Surrogate-model predictions

At the ML-predicted r²SCAN+rVV10 level, P-62m Yb3Si5(10-11) on Cmcm Pd3Te2(010) shows a work per unit area to separate the interface into two free surfaces of 2.4 J/m².